Values estimated by a neural network for possibly hypothetical materials (not calculations):

## strontium disilicide (Pnma)
ML-r2SCAN results
mean κ_lat at 300 K with no phonon–isotope scattering (r2SCAN phonon BTE): 1.7 W m⁻¹ K⁻¹

## Bi2Si2O7 (P21/c), temperature: 300 K
ML-r2SCAN results
lattice thermal conductivity without isotope scattering: 1.3 W m⁻¹ K⁻¹